formula	space group	case	method	result
Pt2Se3	R-3m	neutral Se vacancy (VSe), Se-rich	ML-r2SCAN	defect formation enthalpy ΔH_f 2.0 eV
AlWP(111) surface	Cmcm	-	an ML model of the study of adsorption in HSE06 (starting from r²SCAN's structures)	ΔE_H* (HSE06) -0.8 eV